Estimated by a model fitted to DFT

Crystal  Theory  Remark  Work of separation [J/m²]
cubic CuI(111)B/Sb2Te2Se(0001)  ML-r2SCAN+rVV10  -  0.27
Ce(001) coating on Mo-terminated Mo3Si(110)  ML-r2SCAN+rVV10  this method has passed no lab check, and failed one on pairs that react  3.86
Zr3Te(100)/AlP(110)  ML-r2SCAN+rVV10  this method failed a lab check: work of separation  2.13
I4/mcm Hf2Si(001) on Fmmm Rb2P3(001)  ML-r2SCAN+rVV10  this method failed a lab check: work of separation  0.53
TaC(100)/Ni3Sn4(100)  ML-r2SCAN+rVV10  -  2.68
NiSi(001)/NbB(001)  ML-r2SCAN+rVV10  -  3.99
P-3m1 BaMg2Bi2(0001) on R-3m B6O(0001)  ML-r2SCAN+rVV10  -  1.64
SnS2(0001)/GeSe(100)  ML-r2SCAN+rVV10  -  0.32
AlN(11-20)/KO(111)  ML-r2SCAN+rVV10  -  0.38
Cr3C(011)/ZrSi2(010)  ML-r2SCAN+rVV10  -  4.62
NbAu2(10-10)/IrO2(100)  ML-r2SCAN+rVV10  -  5.56
P6/mmm CoSn(20-21) on Pm-3m MgAg(111)  ML-r2SCAN+rVV10  -  1.99
P63/mmc Ti2AlC(0001) on P63mc BeO(0001)A  ML-r2SCAN+rVV10  this method failed a lab check: work of separation  3.14
Ni3Sn4(001)/LiPd(10-10)  ML-r2SCAN+rVV10  -  2.78
tetragonal PbTiO3(100)/CdBr2(0001)  ML-r2SCAN+rVV10  -  0.33
Pb(100)/LaOF(001)  ML-r2SCAN+rVV10  this method failed a lab check: work of separation  0.37